* amorphous Al55Si24Pt21 oxide: ML-r²SCAN+rVV10 (remark: a learned potential made the glass) density 4.1 g/cm³
* HfRu2IrB (P4/mmm, tetragonal): ML-r²SCAN bulk modulus 278 GPa
* Cs4Na2InSbPt2 (R3, rhombohedral): ML-r²SCAN+rVV10 mean lattice thermal conductivity with one isotope of each element at 300 K by the Boltzmann equation in r2SCAN 0.4 W/(m K)
* amorphous Si12Ga7Se43Te38: ML-r²SCAN+D3 (remark: a learned potential made the glass) estimated gap without tail states 1.2 eV
* ScGa2 contact to indium arsenide (001): ML-r²SCAN interface energy 0.2 J/m²
* La20Si6Ge4O5 (Imma, orthorhombic): ML-r²SCAN shear modulus 33 GPa
* a-Se-Te-Ag-Ge (24 at.% Te, 16 at.% Ag and 14 at.% Ge, balance Se): ML-r²SCAN (remark: a learned potential made the glass) static dielectric constant 21
* N in Cu at 850 K: ML-r²SCAN free energy of segregation to grain boundaries -0.6 eV
* lead(111) in contact with ruthenium dioxide (110) (rutile type): ML-r²SCAN+rVV10 (remark: this method failed a lab check) work of separation 1.5 J/m²
* a-Al21.2Si11Zr5.7O56.6N5.6: ML-r²SCAN+rVV10 (remark: a learned potential made the glass) density 3.3 g/cm³
* Li2Ba2CeO5 (C2/m, monoclinic): ML-HSE06 estimated band gap 4.0 eV
* zinc telluride/MgSeTe (68.75% Te) interface, coherently strained to (001)-oriented ZnSe: ML-HSE06 with spin–orbit coupling (remark: this method failed a lab check) hole barrier from the first layer into the second 0.8 eV